A fitted model's guesses for possibly hypothetical materials (not simulated directly)

ML-RPBE run on (041) VNb4Ti7Ge8 surface (space group Cmmm) finished: hydrogen adsorption energy calculated with the RPBE functional = -0.99 eV
an ML model of the study of adsorption in HSE06+D4 (starting from r2SCAN's structures) run on (20-1) Cr2Sb3Po surface (space group Cm) finished: E_ads of OH (HSE06+D4) = -0.07 eV
ML-r2SCAN+rVV10 run on HgS2 (space group P3221) finished: bulk modulus B = 25.6 GPa
ML-r2SCAN+rVV10 with HSE06 band edges run on orthorhombic Ca2SnO4(010) with a bcc Nb(110) overlayer (remark: this method failed a lab check) finished: φBn = 0.52 eV
ML-r2SCAN+rVV10 run on H2Sr (space group C2221) finished: formation enthalpy = -0.61 eV/atom
ML-DD-RSH-CAM run on Cr2MnSe4 (space group C2/m), Va_Se defect (remark: further charges may be stable) finished: charge-state transition level (0/1-) referenced to the VBM = 1.30 eV
ML-r2SCAN+rVV10 run on tetragonal TaO2(100)/zinc-blende AlSb(111)B stack, fit 2 (remark: this method failed a lab check) finished: work of separation = 1.02 J/m^2
ML-HSE06 run on Li3AlN2 (space group P21/m), interstitial N (remark: further charges may be stable) finished: charge-state transition level (0/1-) referenced to the VBM = 2.25 eV
ML-r2SCAN+rVV10 run on orthorhombic V3B4(001)/CdH2(110) (Fm-3m) stack (remark: this method failed a lab check) finished: work of separation = 3.06 J/m^2
ML-r²SCAN run on ErZn2LiSe4 (space group I-42m) finished: isotropic average of the lattice thermal conductivity tensor at 300 K without isotopic disorder (phonon Boltzmann equation, r2SCAN meta-GGA) = 3.9 W/(m·K)
ML-r²SCAN run on (11-1) Al4HgTe7 surface (space group P-1) finished: valence band maximum below the vacuum level = 5.54 eV
ML-r²SCAN run on SnNbP (space group P4/nmm), neutral Va_Sn defect, Sn-rich conditions finished: formation enthalpy = 1.04 eV
ML-PBEsol run on (110) Al6Cd4O13 surface (space group I-43m) finished: valence band maximum below the vacuum level = 6.10 eV
ML-HSE06 run on ZrIrBi (space group F-43m) finished: high-frequency relative permittivity = 16.4
an ML model of a dielectric-dependent hybrid+SOC run on junction between β-Al0.5In0.5GaO3 and β-AlIn0.5Ga0.5O3, (001) orientation, at the in-plane lattice constant of β-In0.25Ga1.75O3 (remark: this method failed a lab check) finished: CBM of β-AlIn0.5Ga0.5O3 relative to β-Al0.5In0.5GaO3 = 0.16 eV
ML-r2SCAN+rVV10 run on amorphous C75B14N11 at 3.281 g/cm³ (remark: a learned potential made the glass) finished: formation energy relative to the pure elements = 0.42 eV/atom